Surrogate-model predictions for real and hypothetical materials:

Calculations on Ta3Mo3SnGe (R3) with ML-r2SCAN, from the Fermi surface yield a mean plasma frequency of 2.79 eV.
With ML-r2SCAN meta-GGA, we obtain for monoclinic ZnIn4Ga3 (C2/m) a plasma frequency of 7.86 eV.
With ML-r2SCAN meta-GGA, we obtain for tetragonal TiIr4Si3 (P4/mmm) a plasma frequency of 4.90 eV.
With ML-r2SCAN meta-GGA, we obtain for monoclinic Rh3Au2Bi2 (C2/m) a plasma frequency of 3.69 eV.
With ML-r2SCAN meta-GGA, we obtain for CoRu5Ga6 (Immm) a plasma frequency of 4.77 eV.
Calculations on trigonal CaIrV2O8 (P-3m1) with ML-r2SCAN meta-GGA yield a plasma frequency of 0.97 eV.
Calculations on monoclinic Sc5Hf (P2/c) with ML-r2SCAN meta-GGA yield a plasma frequency of 1.97 eV.
With ML-r2SCAN meta-GGA, we obtain for trigonal Sc9Sb3C2 (P-3m1) a plasma frequency of 2.51 eV.
With ML-r2SCAN meta-GGA, we obtain for orthorhombic Ac3Sn4Pd2Pt2 (Immm) a plasma frequency of 3.32 eV.
With ML-r2SCAN meta-GGA, we obtain for rhombohedral Ba2V7Se4S4 (R-3m) a plasma frequency of 1.05 eV.
With ML-r2SCAN+rVV10, we obtain for Li3Y12Zr5Te11Se6 (P2/m) a plasma frequency of 2.08 eV.
Calculations on orthorhombic Sc2Pd3In5 (Cmc2_1) with ML-r2SCAN meta-GGA yield a plasma frequency of 3.25 eV.